Estimated by a model fitted to DFT

Sc2O3 (Ia-3), Be_Sc with a neighbouring V_Sc, q = -4, bixbyite | ML-r2SCAN | migration barrier 1.97 eV
monoclinic ZrO2, substitutional Nb on the Zr sublattice next to a Ta atom occupying a Zr site | surrogate HSE06 | defect-pair binding energy for Nb_Zr(-1) + Ta_Zr(0) → Nb_Zr–Ta_Zr(-1) 0.09 eV
diamond cubic Si (Fd-3m), P on Si's site next to interstitial Cr | surrogate HSE06 (remark: shallow levels aren't counted) | ε(+2/+1) above the valence band maximum 0.57 eV
TiO2 (I41/amd), interstitial molybdenum diffusion, anatase, charge +2 | ML-predicted HSE06 | migration barrier 1.63 eV
hafnon, HfSiO4, N on O's site next to Nb on Si's site | ML-HSE06 (remark: shallow levels aren't counted) | energy of the +6/+5 transition above the valence band top 0.52 eV
bixbyite indium oxide, complex formed by a Ge dopant on an In site and the vanadium interstitial | ML-predicted HSE06 | binding energy (positive if they attract) (Ge_In(+1) + vanadium_i(+2) → Ge_In–vanadium_i(+3)) -0.32 eV
InGaZnO4 (P2/m), Si in place of one O atom next to a N interstitial, an ordered alloy | ML-HSE06 (remark: shallow levels aren't counted) | E(0/-1) − E_VBM 2.64 eV
Hf0.5Zr0.5O2 in hafnia's polar orthorhombic form, with Hf and Zr in alternate (001) planes, W_Hf-K_i complex | estimated HSE06 | complex binding energy for total charge +1 0.19 eV
α-quartz SiO2, Cd on Si's site next to a vacancy of O | ML-estimated HSE06 (remark: shallow levels aren't counted) | transition level above valence band (0/-1) 4.06 eV
zinc-blende ZnSe, nearest-neighbour pair of the Se monovacancy and F occupying one Se site | ML-estimated HSE06 | complex binding energy for total charge +1 0.46 eV
ZnTe (F-43m), Pd interstitial, q = +1, zinc-blende | surrogate r2SCAN | migration barrier 0.34 eV
SiGe, ordered as zinc blende (the real alloy is random), H atom at an interstitial site beside In at a Ge site | ML-HSE06 (remark: shallow levels aren't counted) | transition level above valence band (0/-2) 0.99 eV